At the ML-r²SCAN level, the (3 1 0) surface plane of CuSc2InS4 in Cmcm, #63 shows an E_vac − E_VBM of 4.8 eV.
According to ML-r²SCAN, Ga3Cu4Ni6Au6 in R3m, #160 has an E_form of -0.1 eV/atom.
According to ML-r²SCAN with HSE06's shift, amorphous In45Ge12Sb10Te33 (remark: a learned potential made the glass; this method failed a lab check) has a predicted optical band gap (Tauc) of 0.3 eV.
At the ML model of a dielectric-dependent hybrid + spin-orbit coupling level, the junction between Ca0.5Pb0.5Zr0.75Hf0.25O3 and SrZrxSn1−xO3 (x = 0.75), strained to KTa0.75Sb0.25O3 (001) (remark: this method failed a lab check) shows a hole barrier from Ca0.5Pb0.5Zr0.75Hf0.25O3 into SrZr0.75Sn0.25O3 of 1.6 eV.
At the ML-r²SCAN level, amorphous Al74La15Sr11 oxide (remark: a learned potential made the glass) shows a zero-frequency dielectric constant of 11.
At the ML model of a dielectric-dependent hybrid + spin-orbit coupling level, β-Lu2O3/β-Al0.75In0.5Ga0.75O3 on β-AlIn0.25Ga0.75O3(−201) (remark: this method failed a lab check) shows an electron barrier from β-Lu2O3 into β-Al0.75In0.5Ga0.75O3 of -1.6 eV.
According to ML-r²SCAN, Li2Ta2OSeF8 in P4/n, #85 has a bulk modulus K of 29 GPa.
According to ML-r²SCAN+rVV10, the In (001)/1L phosphorene contact has an unrelaxed interfacial cleavage energy of 0.5 J/m^2.